Estimated by a model fitted to DFT

With estimated r2SCAN+rVV10, we obtain for the cubic LiZn(111)/hexagonal Mg(0001) interface a work of interfacial separation of 1.06 J/m^2.